Output of a DFT surrogate (not first-principles results)

ML-DFT (r2SCAN) run on K3 O3 Sc1 in P2_12_12_1 finished: effective mass of holes in the c direction = 15.7 mₑ
ML-r2SCAN+U run on Mn2 Na1 O6 P1 in R3 finished: effective mass of holes in the c direction = 3.5 mₑ
ML-r2SCAN+rVV10 run on Ac2 O18 Te6 W1 in P3c1 finished: effective mass of holes in the c direction = 7.4 mₑ
ML-DFT (r2SCAN) run on LaSF (lanthanum fluorosulfide) in P4/nmm finished: effective mass of holes in the c direction = 3.5 mₑ
ML-DFT (r2SCAN) run on Ce1 H1 N3 Zr1 in P3m1 finished: effective mass of holes in the c direction = 1.24 mₑ
ML-DFT (r2SCAN) run on O6 Rh1 Tb3 in P3 finished: effective mass of holes in the c direction = 6.3 mₑ
ML-r2SCAN+rVV10 run on As4 S3 Se2 in C2/c finished: effective mass of holes in the c direction = 0.70 mₑ
ML-DFT (r2SCAN) run on O2 Sb2 Sr5 in Pnma finished: effective mass of holes in the c direction = 1.13 mₑ